Estimates for ideal, clean interfaces

ML-estimated r2SCAN+rVV10 gives LaZn5(11-21) deposited on BeS(110) (remark: this method failed a lab check: work of separation) a work of separation (WoS) of 0.71 J/m2.